Predictions of a model fitted to DFT for real and hypothetical materials (not simulated directly)

Crystal & Space group & System & Method & Workfunction [eV] \\
\hline
Hf2In & P-3m1 & (01-12) facet & ML-DFT-r2SCAN & 4.09 \\
Rh4PtSi4 & C2/m & (114) facet & ML-DFT-r2SCAN & 4.92 \\
TiNbSnC & P63mc & (11-20) facet & ML-DFT-r2SCAN & 3.64 \\
MnCo3 & P4/mmm & (001) facet & ML-DFT-r2SCAN & 3.99 \\
Pt2ZrAl & Pnma & (001) facet & ML-DFT-PBEsol & 4.37 \\
Ta4AlN & P4122 & (110) facet & ML-DFT-r2SCAN & 4.03 \\
CoFe3 & I4/mmm & (213) facet & ML-DFT-r2SCAN & 4.16 \\
Ca7In21P7Pt3 & P63/mmc & (0001) facet & ML-r2SCAN+rVV10 & 4.10 \\
Ti6BBi2 & P-62m & (21-30) surface & ML-DFT-r2SCAN & 3.82 \\
Ti7Al32Mo16Se & P21 & (001) facet & ML-DFT-r2SCAN & 4.27 \\
CrPd9Bi2 & P4/mmm & (103) facet & ML-DFT-r2SCAN & 4.49 \\
NdMn4Fe8 & I4/mmm & (105) facet & ML-DFT-r2SCAN & 3.67 \\
Ag2AuPd3 & I4/mmm & (105) facet & ML-DFT-r2SCAN & 4.91 \\
HfTa2NbC4 & P2/m & (001) surface & ML-DFT-r2SCAN & 3.36 \\
Pt2Ga2Si & P3 & (01-11) facet & ML-DFT-r2SCAN & 4.65 \\
Li2Ni2N & P4/mmm & (110) surface & ML-DFT-r2SCAN & 3.13 \\
CsHf4N5 & P21 & (10-1) facet & ML-DFT-r2SCAN & 1.88 \\
Ca4NiPt & C2/c & (110) facet & ML-DFT-r2SCAN & 2.58 \\
Mn6Zn3GeS2 & Cmmm & (100) facet & ML-DFT-r2SCAN & 4.29 \\
HfSc2C2 & C2/c & (131) surface & ML-DFT-r2SCAN & 3.25 \\
Ge12Bi16Pd3O9 & R-3 & (10-11) surface & ML-r2SCAN+rVV10 & 4.34 \\
Er6Ge3N2 & I4/mmm & (001) facet & ML-DFT-r2SCAN & 3.48 \\
Ba2MoWO6 & I4/m & (101) facet & ML-DFT-r2SCAN & 2.40 \\
La2Pd4Sb3P & P-4m2 & (100) facet & ML-DFT-r2SCAN & 4.08 \\